Neural-network predictions:

Task: estimate the ML-r2SCAN+U result for InFeCo2F12 in P6322.
Answer: ΔE_f -2.4 eV per atom

Q: What does ML-r2SCAN give for Re7C3 in Pnma?
A: The ΔE_f is 0.0 eV per atom.

Q: What does ML-r2SCAN give for BaAu2Ga6 in P4/mmm?
A: The ΔE_f is -0.3 eV per atom.

Q: What does ML-r2SCAN give for Na2GdYO4 in I-4m2?
A: The ΔE_f is -3.0 eV per atom.

Task: estimate the ML-r2SCAN result for ScMgNiPd in F-43m.
Answer: ΔE_f -0.5 eV per atom

Task: estimate the ML-r2SCAN+rVV10 result for Al2WN4 in I-42d.
Answer: ΔE_f -1.0 eV per atom

Task: estimate the ML-optB86b-vdW result for Ho4S3 in R-3m.
Answer: ΔE_f -1.9 eV per atom

Task: estimate the ML-r2SCAN result for FeCu2Al2 in P4/nmm.
Answer: ΔE_f -0.2 eV per atom

Task: estimate the ML-r2SCAN result for Sc5Pd4Al in P4/mmm.
Answer: ΔE_f -0.8 eV per atom

Q: What does ML-r2SCAN+rVV10 give for Zr3Cd3O in Fd-3m?
A: The ΔE_f is -0.9 eV per atom.

Q: What does ML-rev-vdW-DF2 give for Ge2SeO3 in Cmc21?
A: The ΔE_f is -1.2 eV per atom.

Task: estimate the ML-r2SCAN result for Ba2Ca2Sc21Al4In4 in Cmmm.
Answer: ΔE_f -0.2 eV per atom

Q: What does ML-r2SCAN give for CsLi15Se8 in F-43m?
A: The ΔE_f is -1.4 eV per atom.

Q: What does ML-PBEsol give for Ta4CN3 in R3m?
A: The ΔE_f is -1.1 eV per atom.

Q: What does ML-r2SCAN give for Tb3AlIn3As9Ir3 in I4mm?
A: The ΔE_f is -0.7 eV per atom.

Task: estimate the ML-r2SCAN+rVV10 result for Ac2TeSe in Pmmn.
Answer: ΔE_f -2.0 eV per atom

Task: estimate the ML-r2SCAN result for Ba4BiSb3O12 in P-1.
Answer: ΔE_f -2.2 eV per atom

Task: estimate the ML-r2SCAN result for TiIr2Cu in P4/mmm.
Answer: ΔE_f -0.6 eV per atom

Task: estimate the ML-r2SCAN result for Ti5CoRuPt3 in R3m.
Answer: ΔE_f -0.8 eV per atom

Task: estimate the ML-r2SCAN+rVV10 result for Cs2Rb5O2Cl3 in I4/mmm.
Answer: ΔE_f -1.7 eV per atom

Task: estimate the ML-r2SCAN result for Zr2V6Zn9 in P4/nmm.
Answer: ΔE_f -0.2 eV per atom

Q: What does ML-r2SCAN give for Pr2Cu2Ga3 in Cmcm?
A: The ΔE_f is -0.5 eV per atom.

Q: What does ML-r2SCAN give for Rb3Nb2SeO8F in C2/m?
A: The ΔE_f is -2.4 eV per atom.

Task: estimate the ML-r2SCAN+rVV10 result for KCuO3 in C2/c.
Answer: ΔE_f -0.8 eV per atom